Estimated by a model fitted to DFT

compound & theory & remark & ideal work of separation [J/m^2] \\
\hline
TbAs(100) (Fm-3m) on a Mo(110) (Im-3m) substrate & ML-estimated r2SCAN+rVV10 & - & 2.6 \\
MnPt(001) (P4/mmm) on a PbSe(100) (Fm-3m) substrate & ML-estimated r2SCAN+rVV10 & this method failed a lab check: work of separation & 1.84 \\
Sn(100) (I4_1/amd) on a Hf3Al3C5(0001) (P6_3/mmc) substrate & ML-estimated r2SCAN+rVV10 & - & 2.2 \\
Ti5Al2C3(0001) (R-3m) on a ScSb(100) (Fm-3m) substrate & ML-estimated r2SCAN+rVV10 & - & 2.71 \\
ThN(111) (Fm-3m) on a SiO2(101) (P4_12_12) substrate & ML-estimated r2SCAN+rVV10 & this method failed a lab check: work of separation & 3.24 \\
Nb3Al2C(100) (P4_132) on a HfO2(100) (Pca2_1) substrate & ML-estimated r2SCAN+rVV10 & this method failed a lab check: work of separation & 2.14 \\
AgMg(110) on GaPO4(01−12) (berlinite structure) & ML-estimated r2SCAN+rVV10 & this method failed a lab check: a work of adhesion's change between two substrates & 1.35 \\
NbSi2(10-10) (P6_222) on a Zr5Si3(10-10) (P6_3/mcm) substrate & ML-estimated r2SCAN+rVV10 & - & 3.89 \\
SiO2(01-11) (P3_221) on a CsAu(110) (Pm-3m) substrate & ML-estimated r2SCAN+rVV10 & - & 1.1 \\
Rh(100) (Fm-3m) on a Ti2AlN(0001) (P6_3/mmc) substrate & ML-estimated r2SCAN+rVV10 & - & 6.71 \\
P-3m1 Ta2C(01-11) on C2/c Ta2O5(100) & ML-estimated r2SCAN+rVV10 & this method failed a lab check: work of separation & 2.15 \\
PtP2(100) (Pa-3) on a Mg2Sn(111) (Fm-3m) substrate & ML-estimated r2SCAN+rVV10 & - & 1.33 \\